Machine-learning estimates, not calculations

Mo3B2(100) on PtGe2(110) | ML-predicted r²SCAN+rVV10 | W_sep 3.35 J m⁻²
Y-terminated aluminium diboride-structured YB2(0001) with an Y(0001) overlayer | ML-predicted r²SCAN+rVV10 (remark: this method has passed no lab check, and failed one on pairs that react) | W_sep 1.92 J m⁻²
orthorhombic perovskite-structured CaTiO3(001) with a Cr(110) overlayer | ML-predicted r²SCAN+rVV10 (remark: this method failed a lab check: a work of adhesion's change between two substrates) | W_sep 1.96 J m⁻²
Fe(110) on Y2C3(110) | ML-predicted r²SCAN+rVV10 | W_sep 2.25 J m⁻²
Pm-3m VIr3(100) on R-3m KSmS2(10-14) | ML-predicted r²SCAN+rVV10 (remark: this method failed a lab check: work of separation) | W_sep 1.87 J m⁻²
Fd-3m ZnGa2O4(111) on Pmc21 ScAlN2(100) [wurtzite (11-20)] | ML-predicted r²SCAN+rVV10 | W_sep 3.18 J m⁻²
Ba2Nb5O9(001) on rhombohedral InSe(0001) | ML-predicted r²SCAN+rVV10 (remark: this method failed a lab check: work of separation) | W_sep 0.84 J m⁻²
P42/mnm Ti2N(210) on P-6m2 NbN(10-10) | ML-predicted r²SCAN+rVV10 | W_sep 4.41 J m⁻²
rutile-structured OsO2(110) with a W(110) overlayer | ML-predicted r²SCAN+rVV10 (remark: this method has passed no lab check, and failed one on pairs that react) | W_sep 3.98 J m⁻²
rhombohedral Ga2O3(0001) on Sm2O2S(0001) | ML-predicted r²SCAN+rVV10 | W_sep 1.34 J m⁻²
Mo2N(101) on CuInSe2(110) | ML-predicted r²SCAN+rVV10 (remark: this method failed a lab check: work of separation) | W_sep 2.65 J m⁻²
InP(100) on Ba2SnO4(001) | ML-predicted r²SCAN+rVV10 | W_sep 0.93 J m⁻²
AgAlS2(101) on Mg3P2(110) | ML-predicted r²SCAN+rVV10 | W_sep 1.24 J m⁻²
Fm-3m CaS(100) on Pm-3m TlBr(110) | ML-predicted r²SCAN+rVV10 | W_sep 0.4 J m⁻²
TaN(11-20) [P-62m] on InP(110) | ML-predicted r²SCAN+rVV10 (remark: this method failed a lab check: work of separation) | W_sep 0.73 J m⁻²
Pnma BaCu2S2(001) on P-3m1 SrMg2Bi2(0001) | ML-predicted r²SCAN+rVV10 | W_sep 1.18 J m⁻²